Machine-learning estimates, not calculations

estimated r2SCAN+rVV10 predicts that rhombohedral IrF3(0001) covered by tetragonal NbPd3(112) (remark: this method failed a lab check: work of separation) has a work of separation (WoS) of 2.89 J m⁻².
estimated r2SCAN+rVV10 gives Ba(110) on GeO2(101) (rutile structure) (remark: this method failed a lab check: a work of adhesion's change between two substrates) an interfacial cleavage energy of 2.73 J m⁻².
estimated r2SCAN+rVV10 gives P6/mmm ScB2(11-20) on I4/mmm Y2BiO2(001) a work of separation (WoS) of 2.24 J m⁻².
estimated r2SCAN+rVV10 gives cubic Rb2TeCl6(111) covered by hexagonal MnTe(0001) a work of separation (WoS) of 0.19 J m⁻².
estimated r2SCAN+rVV10 gives hexagonal MnTe(0001) covered by cubic TbZn(110) (remark: this method failed a lab check: work of separation) a work of separation (WoS) of 1.38 J m⁻².
estimated r2SCAN+rVV10 predicts that Pm-3m ScPt(111) on P-3m1 PtSe2(0001) has a work of separation (WoS) of 1.68 J m⁻².
estimated r2SCAN+rVV10 gives cubic YPd3(100) covered by cubic CoSi2(110) a work of separation (WoS) of 3.58 J m⁻².
estimated r2SCAN+rVV10 gives Sb(0001) on WSi2(001) (molybdenum disilicide structure) (remark: this method has passed no lab check, and failed one on pairs that react) an interfacial cleavage energy of 1.11 J m⁻².